Estimates, from a fitted model

compound | ML-estimated polycrystalline bulk modulus [gigapascals]
CCoCr, 248
Pd-Zr compound Pd$_2$Zr, 151
PrRh4P12, 164
Ti6C5, 230
Al0.33Fe0.67O2H (space group Pmn21), 164
Ir$_{50}$N$_2$ (iridium nitride), 352
Cs0.997Na0.003AlTiO4, 45.4
ruthenium monohydride, 261
NaMn$_{0.1}$Cl$_{0.9}$ (sodium manganese chloride), 26.1
YCu$_4$P$_{12}$ (yttrium copper phosphide), 92
Na$_3$Dy$_2$In$_3$SnS$_{11}$, 37.5
germanous oxide, 39.6
V$_2$SnO$_7$ (vanadium tin oxide), 49.7
BaCo$_6$V$_4$FeO$_{18}$, 118
Na$_2$CdO$_2$ (sodium cadmium oxide), 66
BiSbSO$_2$, 53
Au$_{0.24}$Pt$_{0.76}$Te$_2$ (gold platinum telluride), 61
SrSiSnO$_5$, 110
CsCSAs, 12.8
YbGaO$_3$ (ytterbium gallium oxide), 192
Ni-Pt compound Ni$_5$Pt, 201
YbBaSi$_4$N$_7$, 177
Ca$_2$CoO$_4$ (calcium cobalt oxide) (space group I4/mmm), 138
Ir0.56Pd0.44, 274
Ti0.2Rh0.8, 242
CaNiSi$_2$Se$_6$, 38.8
Cu-In-Yb compound Cu$_2$InYb, 83
AlB2-type calcium diboride, 119
Ta$_{0.21}$W$_{0.79}$B (tantalum tungsten boride) (space group Cmcm), 343
MgAg$_2$C$_4$N$_4$, 25.0
C$_3$PO$_4$, 9.4
LaMn$_{0.2}$Ga$_{0.8}$O$_3$ (lanthanum manganese gallium oxide), 170